Surrogate-model predictions

Q: What does ML-estimated r2SCAN+rVV10 give for ZrTe2 (0001) on a ScSe (100) substrate?
A: The separation work is 0.58 J/m2.

Q: What does ML-estimated r2SCAN+rVV10 give for Pm-3m YB6(111) on P4/mmm PdHg(101)?
A: The separation work is 1.95 J/m2.